{"compound": "LuB2 on a GaAs(100) substrate", "method": "ML-r2SCAN with HSE06 band edges", "remark": "this method failed a lab check", "electron barrier [eV]": 0.36}
{"compound": "AuF8Pd2", "space_group": "#12", "system": "F vacancy", "method": "ML-DD-RSH-CAM", "remark": "further charges may be stable", "transition level above valence band (+1/0) [eV]": 1.36}
{"compound": "F9Fr3Ga2", "space_group": "#194", "method": "ML-DFT-HSE06", "electronic permittivity": 2.23}
{"compound": "Ga0.1875Al0.8125As/AlAs interface grown on Ge(110)", "method": "ML-HSE06+SOC", "remark": "this method failed a lab check", "electron barrier from the first layer into the second [eV]": -0.11}